Within ML-r2SCAN+rVV10, Hf-terminated HfB2(0001) with a Zr(0001) overlayer (remark: this method failed a lab check) is found to have an ideal work of separation (W_sep) of 4.08 J/m^2.

Within ML-r2SCAN+U, YTiO3 (Pnma) is found to have a mean linear CTE at room temperature of 8.4 ppm/K.